Approximate values from a learned model for materials that may not exist

Cu2SrSeS2 [Cmc2_1] was studied in ML-HSE06+D3, where its formation energy equals -0.88 eV per atom.
Within ML-r²SCAN, the (10-13) surface of InCr3Se3 [P6_3/m] is found to have a surface energy of 0.30 J/m².
Within ML-r²SCAN, LaPb3 on CdS(000-1) is found to have an interface energy of -1.00 J/m².
CaY4O7 [C2/c] (T = 300 K) was studied in ML-r²SCAN, where its isotopically pure lattice thermal conductivity equals 5.4 W/(m K).
lithium antimonide (100) covered by thulium(0001), lattice match 2 was studied in ML-r²SCAN+rVV10 (remark: this method failed a lab check), where its work of separation equals 1.29 J/m².
Within ML-r²SCAN, TiO(SO4)·H2O [P-1] is found to have a hole mass of 5.0 m_e.
Within ML-r²SCAN, the (001) surface of Cu3HgSe4 [I-42m] is found to have a work function of 5.63 eV.
a-Si0.54Sc0.2Al0.14Ti0.12O1.33N0.33 was studied in ML-HSE06 (remark: a learned potential made the glass), where its predicted gap with tail states equals 3.66 eV.
Within ML-r²SCAN+rVV10, ScAlRu3Se4S5 [P-1] is found to have a predicted band gap of 0.60 eV.
a-La37Sn12Sb15Te36 (at.%) was studied in ML-r²SCAN with HSE06's shift (remark: a learned potential made the glass; this method failed a lab check), where its predicted Tauc gap equals 1.37 eV.
Within an ML model of a dielectric-dependent hybrid + spin-orbit coupling, the strontium zirconate–LaxY1−xLuO3 (x = 0.5) heterointerface, pseudomorphic on Sr0.5Pb0.5Sn0.75Ti0.25O3(001) (remark: this method failed a lab check) is found to have a hole barrier from the first layer into the second of -1.05 eV.
GdScCuO4 [I4mm] was studied in ML-r²SCAN+U+rVV10, where its predicted band gap equals 1.04 eV.
AsOF3 [P-1] (at 300 K) was studied in ML-r²SCAN+rVV10, where its isotopically pure lattice thermal conductivity equals 1.17 W/(m K).
Within ML-r²SCAN+D3, a-Ge8As35Te14Se43 (at.%) (remark: a learned potential made the glass) is found to have a predicted gap without tail states of 1.50 eV.
K2GeSi3O9 [P6_3/m] was studied in ML-r²SCAN (remark: without LO-TO splitting), where its highest zone-center phonon frequency equals 1158 cm⁻¹.
Within ML-HSE06, K2Rh2US6 [C2/m] is found to have a predicted band gap of 1.99 eV.
Within ML-r²SCAN+rVV10, PuH2Cl [R-3m] is found to have a mean electron effective mass of 18.4 electron masses.
the interface between NbCr2 and AlGaSb2(001) was studied in ML-r²SCAN with HSE06 band edges (remark: this method failed a lab check), where its electron barrier equals 0.52 eV.
Al33CrGaCo18 [P4/mbm] was studied in ML-r²SCAN, where its resistivity at 300 K equals 34.5 μΩ cm.
a film of Al3La on amorphous alumina, with 4.5 interfacial O atoms per nm² was studied in ML-r²SCAN (remark: a learned potential made the glass), where its unrelaxed work of separation equals 2.28 J/m².
The (112) surface of Ti8NiAg3 [P4/mmm] was studied in ML-r²SCAN, where its surface energy equals 1.92 J/m².
YFeB2 [Pnma] was studied in ML-r²SCAN, where its plasma frequency equals 1.36 eV.
Within ML-r²SCAN, the interface between Yb3Si5 and c-BN(001) is found to have an interface energy of 3.73 J/m².
Within ML-HSE06 on a learned potential's paths, S diffusing interstitially in InGa3S5 [P2_1] (path: the easiest) is found to have a migration barrier of 0.83 eV.